Output of a DFT surrogate (not simulated directly):

Ba on Cs's site in CsBeSb in I4/mmm was studied in ML-DFT-HSE06 (remark: further charges may be stable), where its (0/-1) defect level below the bottom of the conduction band equals 0.0 eV. Within ML-r2SCAN+rVV10 with HSE06 band edges, N on S's site in SrIn2S4 in Fddd (remark: further charges may be stable) is found to have a (0/-1) defect level below the bottom of the conduction band of 2.0 eV. Within ML-r2SCAN with HSE06 band edges, Al on Sc's site in SrSc2O4 in Pnma (remark: further charges may be stable) is found to have a (0/-1) defect level below the bottom of the conduction band of 0.1 eV. Within ML-DFT-HSE06, O(i) in BaTiTeO6 in P312 (remark: further charges may be stable) is found to have a (0/-1) defect level below the bottom of the conduction band of 1.3 eV. Within ML-DD-RSH-CAM, Se on P's site in Sr3P4 in Fdd2 (remark: further charges may be stable) is found to have a (0/-1) defect level below the bottom of the conduction band of 0.6 eV. Within ML-DD-RSH-CAM, Mg(Ga) in ordered In0.875Ga0.125As in F-43m (remark: further charges may be stable) is found to have a (0/-1) defect level below the bottom of the conduction band of 0.4 eV. Within ML-DFT-HSE06, F(i) in sodium hexafluoroarsenate (NaAsF6) in R-3 (remark: further charges may be stable) is found to have a (0/-1) defect level below the bottom of the conduction band of 4.7 eV. Within ML-DFT-HSE06, Zn(Y) in yttrium disilicate (Y2Si2O7) in P21/c (remark: further charges may be stable) is found to have a (0/-1) defect level below the bottom of the conduction band of 5.4 eV.